# Output of a DFT surrogate for known or invented materials

ML-HSE predicts that LaScGe2Te6 in #9 has a predicted electronic band gap of 1.42 eV.
ML-HSE predicts that Zn6Zr9N16 in #3 has a predicted electronic band gap of 2.00 eV.
an ML model of an optimally tuned hybrid with spin-orbit coupling gives K3P3Se3S2O4 in #71 a predicted electronic band gap of 4.68 eV.
ML-HSE predicts that Tl2Ca2NpSe4 in #12 has a predicted electronic band gap of 1.69 eV.
ML-HSE predicts that Y4TiO4Se4 in #12 has a predicted electronic band gap of 0.97 eV.
ML-DD-r²SCANH with spin-orbit coupling gives MgCd4In4Si2As10 in #121 a predicted electronic band gap of 0.80 eV.
ML-HSE predicts that Ga6P4O15 in #2 has a predicted electronic band gap of 4.29 eV.
ML-HSE gives Re(SeO3)2 in P21/c a predicted electronic band gap of 2.35 eV.
ML-HSE predicts that Li2IrAgH6 in #164 has a predicted electronic band gap of 3.16 eV.
ML-HSE predicts that Ag3NbS4 in #77 has a predicted electronic band gap of 2.28 eV.
ML-GW (G₀W₀@r²SCAN) predicts that Hf(SO4)2 in Pnnm has a predicted electronic band gap of 7.68 eV.
ML-HSE predicts that xenotime terbium orthophosphate (remark: 4f levels left out) has a predicted electronic band gap of 8.07 eV.